Estimates for ideal, clean interfaces

- cubic Pt(111) grown on cubic Yb(100): ML-predicted r2SCAN+rVV10 work per unit area to separate the interface into two free surfaces 4 J/m²
- hexagonal Pt₂Ge(11-21) grown on cubic VIr₃(100): ML-predicted r2SCAN+rVV10 work per unit area to separate the interface into two free surfaces 4.69 J/m²
- Fd-3m LaNi2(110) on Fd-3m LiZn(100): ML-predicted r2SCAN+rVV10 work per unit area to separate the interface into two free surfaces 2.01 J/m²
- tetragonal AgIn₅Se₈(001) grown on tetragonal AlInAs₂(001) [zincblende (100)]: ML-predicted r2SCAN+rVV10 work per unit area to separate the interface into two free surfaces 0.86 J/m²
- P6222 CrSi2(10-10) on Fm-3m CaSe(100): ML-predicted r2SCAN+rVV10 work per unit area to separate the interface into two free surfaces 1.26 J/m²
- hexagonal V₂GaC(0001) grown on cubic YAg(111): ML-predicted r2SCAN+rVV10 work per unit area to separate the interface into two free surfaces 3.1 J/m²
- Fd-3m YRh2(100) on P63/mcm Ta5N6(10-10): ML-predicted r2SCAN+rVV10 work per unit area to separate the interface into two free surfaces 4.1 J/m²
- cubic Th(100) grown on monoclinic Nb₂O₅(001): ML-predicted r2SCAN+rVV10 (remark: this method failed a lab check: work of separation) work per unit area to separate the interface into two free surfaces 2.58 J/m²